## amorphous SiO₂/HfO₂ gate stack with 75% Pm–25% Li oxide dipole layer
ML-r²SCAN results
remark: a learned potential made the glass; this method failed a lab check; the HfO2 is largely crystalline
shift in threshold voltage: -0.675 V

## TlHCO2 (Pnna)
ML-r²SCAN and HSE06 results
static dielectric constant ε_0: 12.4

## amorphous Sb45In26Sn16Zr13 oxide
ML-r²SCAN with HSE06's shift results
remark: a learned potential made the glass; this method failed a lab check
estimated Tauc gap: 2.94 eV

## ZnSe₁₋ₓTeₓ (x = 0.75)/MgS₀.₅Se₀.₂₅Te₀.₂₅ interface (substrate: ZnTe(001))
ML-HSE06 with spin–orbit coupling results
remark: this method failed a lab check
valence band lineup (ZnSe₀.₂₅Te₀.₇₅ measured from MgS₀.₅Se₀.₂₅Te₀.₂₅): 1.05 eV

## melt-quenched amorphous Ge₂₆Si₃₁Se₄₃
ML-r²SCAN+rVV10 results
remark: a learned potential made the glass
density ρ: 3.90 g/cc

## Ta9Co8AuGa2Ge7 (I-4m2), (001) surface
ML-r²SCAN results
E_surf: 2.43 J m-2

## tetragonal CaZn₃Si (I4mm, tetragonal)
ML-PBEsol results
E_form: -0.33 eV per atom

## triclinic Mg₃Zr₂O₇ (P-1, triclinic)
ML-r²SCAN0 results
remark: without LO-TO splitting
top zone-centre optical mode: 776 1/cm